Estimated by a model fitted to DFT

InGaZnO4 (P2/m), Ag on Zn's site next to Sc on In's site, an ordered alloy
functional: ML-HSE
association energy for n-type limit, EF = Ec (energy cost of separating the pair): 0.07 eV

HfO2 (Pca21), P substituting for O neighboring Sr substituting for Hf
functional: ML-estimated HSE
association energy for neutral pair from neutral constituents (energy cost of separating the pair): 3.94 eV